Within ML-r2SCAN+rVV10, Cmcm ScGe2(010) on P21/m TiS3(101) is found to have a shortest interatomic distance across the interface of 2.48 Å. lead sesquioxide (100) [P2$_{1}$/c] covered by LiTl(110) [Pm$\bar{3}$m] was studied in ML-r2SCAN+rVV10, where its shortest interatomic distance across the interface equals 1.78 Å. Within ML-r2SCAN+rVV10, BaNb$_{4}$O$_{6}$(001) [P4/mmm] covered by Co$_{2}$AlSi$_{2}$(11$\bar{2}$0) [P$\bar{3}$m1] is found to have a shortest interatomic distance across the interface of 1.98 Å. Within ML-r2SCAN+rVV10, I4/mcm KInTe2(110) on Fm-3m Rb2O(111) is found to have a shortest interatomic distance across the interface of 2.41 Å. Within ML-r2SCAN+rVV10, zirconia(111) [Fm$\bar{3}$m] covered by strontium tungstate (001) [I4$_{1}$/a] is found to have a shortest interatomic distance across the interface of 2.22 Å. P-6m2 MoP(0001) on R-3c Al2O3(01-12) was studied in ML-r2SCAN+rVV10, where its shortest interatomic distance across the interface equals 2.14 Å. Within ML-r2SCAN+rVV10, a film of silver (100) on Ag2BaSnSe4 (001) is found to have a shortest interatomic distance across the interface of 2.65 Å. molybdenum ditelluride (0001) [P6$_{3}$/mmc] covered by Ru$_{5}$Si$_{3}$(010) [Pbam] was studied in ML-r2SCAN+rVV10, where its shortest interatomic distance across the interface equals 2.59 Å.